{"compound": "monoclinic InAcTe3", "space_group": "P21/m", "method": "ML-HSE06 hybrid DFT", "predicted band gap [eV]": 1.00}
{"compound": "Mg2RuPuO6", "space_group": "R3", "method": "ML-HSE06 hybrid DFT", "predicted band gap [eV]": 1.50}